Learned estimates of DFT results for real and hypothetical materials (not first-principles results):

crystal, space group, functional, remark, highest zone-center phonon [cm⁻¹]
Np2Tl4MoO2F13, P21, ML-r²SCAN+U, without LO-TO splitting, 766
Sb4PH12C8Br, P21/c, ML-r²SCAN+rVV10, without LO-TO splitting, 3281
SrPdPt2O6, Cmmm, ML-DFT-r2SCAN, without LO-TO splitting, 691
Ba2Na2CuNi7Ge2O21, C2, ML-DFT-r2SCAN, without LO-TO splitting, 711
rock-salt lithium hydride, -, ML-DFT-r2SCAN, without LO-TO splitting, 583
Sr3La4O9, P1, ML-r²SCAN+U, without LO-TO splitting, 545
LiAgAl2Se4, I-4, ML-r²SCAN+rVV10, without LO-TO splitting, 399
FrCaAg3I5Cl, Fm-3m, ML-r²SCAN+rVV10, without LO-TO splitting, 195
ordered In0.125Al0.875P, F-43m, ML-DFT-r2SCAN, without LO-TO splitting, 450
CaNdPbClF6, Cmc21, ML-PBE0, without LO-TO splitting, 451
Ca(N3)2·2H2O, P21/c, ML-r²SCAN+rVV10, without LO-TO splitting, 3555
AlV4Co3O12, Pm, ML-r²SCAN+U, without LO-TO splitting, 767
Ba2SnO3F2, Pnma, ML-DFT-r2SCAN, without LO-TO splitting, 689
ZnSnGeAsP, P1, ML-DFT-r2SCAN, without LO-TO splitting, 340
Sc2BC7N11, Cc, ML-DFT-r2SCAN, without LO-TO splitting, 2450
Ni7Be4Pb, P4mm, ML-DFT-r2SCAN, without LO-TO splitting, 588
Cs2Te (cesium telluride), Pnma, ML-r²SCAN+rVV10, without LO-TO splitting, 107
PbTi2SnO6, Amm2, ML-r²SCAN+U, without LO-TO splitting, 792
Na14Tl2Bi3Br7O10, P21/m, ML-DFT-r2SCAN, without LO-TO splitting, 613
Au2HgSiS4, Pmn21, ML-DFT-r2SCAN, without LO-TO splitting, 529
Li2GdAl2SbPb22O52, Cmm2, ML-DFT-r2SCAN, without LO-TO splitting, 696
Mg5Ag2Sb4, P-42m, ML-DFT-r2SCAN, without LO-TO splitting, 262
Nb3MnC, Cm, ML-DFT-r2SCAN, without LO-TO splitting, 629
ordered KHg0.5Zn0.5H2, I-42m, ML-DFT-r2SCAN, without LO-TO splitting, 1774